Estimated by a model fitted to DFT

At the ML-HSE06 level, a Sc atom occupying a Zn lattice site adjacent to a Ti atom occupying a Zn lattice site in zinc blende ZnTe (remark: shallow levels aren't counted) shows a charge-state transition level (2+/3+) referenced to the VBM of 0.11 eV. At the ML-HSE06 level, a Si atom occupying a Zn lattice site adjacent to a Co interstitial defect in zincite (ZnO) (remark: shallow levels aren't counted) shows a charge-state transition level (3+/4+) referenced to the VBM of 0.68 eV. At the ML-HSE06 level, Zr on Al's site next to interstitial Mn in θ-Al2O3 (C2/m) (remark: shallow levels aren't counted) shows a charge-state transition level (−/0) referenced to the VBM of 5.74 eV. At the estimated HSE06 level, a Sr atom occupying a C lattice site adjacent to a missing Si atom in 4H-SiC (#186) (remark: shallow levels aren't counted) shows a charge-state transition level (2−/−) referenced to the VBM of 2.42 eV. According to ML-HSE06, Au on Si's site next to interstitial N in diamond cubic Si (Fd-3m) (remark: shallow levels aren't counted) has a charge-state transition level (−/0) referenced to the VBM of 0.73 eV. At the ML-HSE06 level, a P atom occupying an O lattice site adjacent to a missing O atom in A-La₂O₃ (remark: shallow levels aren't counted) shows a charge-state transition level (7+/8+) referenced to the VBM of 0.31 eV. At the surrogate HSE06 level, a Ba atom occupying a Ga lattice site adjacent to a C interstitial defect in zinc blende GaAs (remark: shallow levels aren't counted) shows a charge-state transition level (0/+) referenced to the VBM of 0.45 eV. According to surrogate HSE06, interstitial Cu next to interstitial O in monoclinic HfO2 (P21/c) (remark: shallow levels aren't counted) has a charge-state transition level (0/2+) referenced to the VBM of 1.87 eV. According to ML-predicted HSE06, a Mg atom occupying a B lattice site adjacent to a Mo atom occupying a B lattice site in BN (#216) (remark: shallow levels aren't counted) has a charge-state transition level (+/2+) referenced to the VBM of 1.71 eV. According to ML-HSE06, interstitial C next to interstitial Li in MgO (Fm-3m) (remark: shallow levels aren't counted) has a charge-state transition level (+/2+) referenced to the VBM of 2.85 eV. According to surrogate HSE06, a Mn interstitial defect adjacent to an O interstitial defect in zinc blende Si₀.₅Ge₀.₅ (#216) (an ordered alloy) (remark: shallow levels aren't counted) has a charge-state transition level (0/+) referenced to the VBM of 0.93 eV. At the surrogate HSE06 level, a Cu atom occupying a Sn lattice site adjacent to a Si atom occupying a Sn lattice site in rutile SnO₂ (remark: shallow levels aren't counted) shows a charge-state transition level (2−/−) referenced to the VBM of 1.68 eV.